Output of a DFT surrogate for possibly hypothetical materials (not calculations)

Formula; Method; Remark; Electron barrier [eV]
amorphous Pr0.6Al0.4O1.5 on Si; ML-r2SCAN with hybrid band edges; "a learned potential made the glass; this method failed a lab check; 4f levels left out"; 1.88
GaN covered by a-Si0.9Y0.1O1.95; ML-r2SCAN with hybrid band edges; "a learned potential made the glass; this method failed a lab check"; 3.81
4H-SiC covered by a-Ga0.7Al0.3O0.91N0.39; ML-r2SCAN with hybrid band edges; "a learned potential made the glass; this method failed a lab check"; -0.82
amorphous Nb0.6Si0.4O2.3 on Ga2AsSb; ML-r2SCAN with hybrid band edges; "a learned potential made the glass; this method failed a lab check"; 1.29